## PbSiC2 (Pna21)
ML-GW (G₀W₀@HSE06) results
predicted energy gap: 2.2 eV